Surrogate-model predictions

1. 4H-SiC, nearest-neighbour configuration of the Si_C substitutional defect and interstitial Mn: surrogate HSE06 (remark: shallow levels aren't counted) ε(+1/0) above the valence band maximum 2.47 eV
2. bromellite (BeO), nearest-neighbour configuration of the C_Be substitutional defect and As substituting for Be: ML-HSE06 (remark: shallow levels aren't counted) thermodynamic charge transition level (-3/-5) from the valence band 8.91 eV
3. hexagonal GaN, Hf on Ga's site next to Sn on Ga's site: ML-estimated HSE06 (remark: shallow levels aren't counted) energy of the +1/0 transition above the valence band top 3.17 eV
4. monoclinic Ga2O3, 1NN complex of one Te atom in place of a host O atom with W occupying one Ga site: ML-HSE06 (remark: shallow levels aren't counted) energy of the +5/+3 transition above the valence band top 0.8 eV
5. cubic Y2O3, nearest-neighbor pair of a nitrogen atom at an interstitial site and silicon at an yttrium site: ML-predicted HSE06 (remark: shallow levels aren't counted) ε(-1/-2) − E_V 3.94 eV
6. bixbyite Sc2O3, Co_i-H_i complex: estimated HSE06 (remark: shallow levels aren't counted) transition level above valence band (+3/+2) 2.4 eV
7. rutile SnO2, Be_Sn substitution next to Mo on the Sn site: ML-predicted HSE06 (remark: shallow levels aren't counted) thermodynamic +1/0 level above the valence band 0.66 eV
8. hexagonal La2O3 (P-3m1), nearest-neighbour configuration of the H_i defect and Zn at a site normally held by La: estimated HSE06 (remark: shallow levels aren't counted) transition level above valence band (+1/0) 0.75 eV